Estimated by a model fitted to DFT

| Formula | Symmetry | System | Method | Result |
|---|---|---|---|---|
| wurtzite AlN | - | Ge_Al substitutional defect paired with Mn substituting for Al at nearest-neighbour distance | estimated HSE06 | binding energy (positive if they attract) (Ge_Al(-1) + Mn_Al(-1) → Ge_Al–Mn_Al(-2)) -0.16 eV |
| beta-Ga2O3 | C2/m | Mo on Ga's site next to Te on O's site | ML-HSE06 | binding energy in the neutral charge state 0.3 eV |
| wurtzite GaN | P63mc | Ca occupying one Ga site in the first coordination shell of the Hf-on-Ga substitution | estimated HSE06 | binding energy of the pair in charge state +1 0.24 eV |
| SiGe, ordered as zinc blende (the real alloy is random) | - | interstitial Na as a nearest neighbour of an interstitial H atom | ML-HSE06 | binding energy of the pair in charge state +2 -0.2 eV |
| HfZrO4 | Pc | nearest-neighbor pair of a Co_i interstitial and silver in place of one zirconium atom, an ordered alloy | ML-predicted HSE06 | charge-neutral pair binding energy 6.56 eV |
| monoclinic HfO2 | - | nearest-neighbour pair of Y occupying one Hf site and Fe at a site normally held by Hf | ML-estimated HSE06 | binding energy (positive if they attract) (Fe_Hf(+1) + Y_Hf(-1) → Fe_Hf–Y_Hf(0)) 0.46 eV |
| zinc-blende CdTe | - | V_Te-C_i complex | surrogate HSE06 | binding energy evaluated at the valence band's top -0.2 eV |
| monoclinic ZrO2 | P21/c | one Si atom in place of a host O atom adjacent to Ta at a site normally held by Zr | ML-predicted HSE06 | equilibrium binding energy at the conduction band's bottom 0.59 eV |
| hexagonal La2O3 | P-3m1, #164 | Si-on-O substitution complexed with vanadium at an interstitial site | estimated HSE06 | complex binding energy (positive if bound) for Si_O^0 + vanadium_i^+ ⇌ (Si_O-vanadium_i)^+ 1.67 eV |
| hafnon (HfSiO4) | - | complex of a B atom occupying a Si site and substitutional W on the Si sublattice | ML-estimated HSE06 | binding energy (positive if they attract) (B_Si(-1) + W_Si(-3) → B_Si–W_Si(-4)) -0.69 eV |
| rhombohedral LaAlO3 | R-3c | Ca at a La site paired with Nb replacing a La atom | surrogate HSE06 | binding energy (positive if they attract) (between neutral defects) 3.91 eV |
| CuAu-I ordered InGaAs2 | - | Sn on the In site beside Lu substituting for Ga, an ordered alloy | surrogate HSE06 | E_B (neutral) 0.01 eV |
| diamond-cubic Ge | Fd-3m | Te_Ge substitutional defect directly beside interstitial H | ML-estimated HSE06 | binding energy of the complex formed via Te_Ge(+2) + H_i(-1) → Te_Ge–H_i(+1) 1.3 eV |
| silicon | - | 1NN complex of one Ag atom in place of a host Si atom with C on the Si sublattice | ML-predicted HSE06 | binding energy when E_F lies at the conduction band's bottom 0.89 eV |
| 4H-SiC | - | Al on C's site next to Ti on Si's site | ML-HSE06 | binding energy with pair and constituents neutral 0.6 eV |
| ceria (CeO2) | - | interstitial N atom paired with one O atom in place of a host Ce atom at nearest-neighbour distance | ML-predicted HSE06 | binding energy of the neutral pair 1.87 eV |
| bulk 2H-WSe2 | - | Lu at a site normally held by W and the Si_Se substitutional defect on neighbouring sites | surrogate HSE06 | association energy for Lu_W(-2) + Si_Se(-1) → Lu_W–Si_Se(-3) -0.72 eV |
| wurtzite ZnO | - | Si substituting for O in the first coordination shell of a single C interstitial | ML-predicted HSE06 | fixed-charge binding energy (q = +4) 0.33 eV |
| litharge-type SnO | - | complex of Ga on the O site and P at an O site | ML-predicted HSE06 | E_B (neutral) 1.54 eV |
| bulk hexagonal BN | - | Nb on B's site next to Ni on B's site | ML-HSE06 | Fermi-level-dependent binding energy at mid-gap 1.89 eV |
| bixbyite In2O3 | - | complex of Sr substituting for In and the O vacancy | surrogate HSE06 | binding energy of the pair in charge state +2 0.58 eV |
| tetragonal SrTiO3 | - | F occupying one O site with S occupying one O site as its nearest neighbour | surrogate HSE06 | binding energy of the +7 complex -0.11 eV |
| α-Al2O3 | - | complex of beryllium substituting for aluminum and a sodium atom at an interstitial site | surrogate HSE06 | binding energy with pair and constituents neutral 7.84 eV |
| bixbyite Y2O3 | - | first-neighbour pair formed by substitutional Sn on the Y site and the Sn_Y substitutional defect | ML-HSE06 | binding energy (positive if they attract) (Sn_Y(-2) + Sn_Y(-1) → Sn_Y–Sn_Y(-3)) -0.09 eV |
| diamond | - | Pd in place of one C atom paired with a K atom at an interstitial site | ML-predicted HSE06 | binding energy when E_F lies at the conduction band's bottom 3.41 eV |
| anatase TiO2 | I41/amd, tetragonal | substitutional Sn impurity at the Ti site adjacent to vanadium at an interstitial site | ML-estimated DFT-HSE06 | binding energy (positive if they attract) (Sn_Ti(0) + vanadium_i(0) → Sn_Ti–vanadium_i(0)) 0.06 eV |
| beta-Si3N4 | - | complex of an extra Na atom between lattice sites and C at a site normally held by Si at nearest-neighbour separation | ML-HSE06 | binding energy in the neutral charge state 2.81 eV |
| orthorhombic Si2N2O | - | nearest-neighbor pair of F at a N site and an Ag atom occupying a Si site | surrogate HSE06 | binding energy (attraction positive) for Ag_Si(-2) + F_N(+1) → Ag_Si–F_N(-1) 4.12 eV |
| cubic BAs | - | Li on B's site next to Si on B's site | estimated HSE06 | pair binding energy (Li_B(0) + Si_B(+1) → Li_B–Si_B(+1)) 0.35 eV |
| zinc-blende GaAs | F-43m | interstitial Cr next to interstitial vanadium (V, which isn't a vacancy) | ML-predicted hybrid DFT (HSE06) | binding energy (Fermi level at the valence band maximum, energy released on pairing) -0.25 eV |
| zinc-blende ZnSe | - | Ga_Se-Co_i complex | surrogate HSE06 | neutral complex dissociation energy 2.26 eV |
| rutile GeO2 | - | nearest-neighbor pair of a Cr_i interstitial and interstitial C | surrogate HSE06 | binding energy of the complex formed via C_i(+1) + Cr_i(+1) → C_i–Cr_i(+2) 1.3 eV |